| Crystal | Symmetry | Theory | Result |
|---|---|---|---|
| trigonal SnGa5La3O14 | P3, No. 143 | ML-hybrid DFT (HSE06) | sub-bandgap reflectance 0.100 |
| trigonal SnGeC | P-3, No. 147 | ML-DFT (r2SCAN) | imaginary part of the interband dielectric function at 3 eV 14.2 |